Estimates, from a fitted model

For each compound: ML-estimated refractive index; ML-estimated bulk modulus [GPa]; ML-estimated volume per atom [Å³]; ML-estimated polycrystalline Young's modulus [GPa]
Fe5Bi3Se12 is 4.05 32.1 23.5 42
Na2MgSe2O12H8 is 1.53 34.0 10.59 47
Sr2PCl is 2.34 35.6 29.9 56
SrMn(CoO4)(OH) (space group P212121, no. 19) is 2.22 110 10.94 130
Eu2SeO4 is 2.05 94 15.26 100
Tl2In0.2Sn0.8Cl6 is 1.88 18.1 27.8 22
YH4MnCl3 (space group P63/mmc) is 1.78 27.6 16.79 39
NaSi2BiO6 is 1.80 63 13.16 100
MgCd2B2O6 is 1.79 119 10.85 130
PbI4 (lead tetraiodide) is 2.93 10.8 44.2 15
LiSiN2H is 1.80 65 9.84 120
Ga2CoF8 is 1.46 55 12.02 90
Ba2GaO3F is 1.82 82 16.93 100
MgSn0.06Si0.94P2 is 2.88 80 20.9 90
SrPrAlO4 is 2.00 151 12.59 220
NaPr(CO3)2 is 1.70 73 11.98 80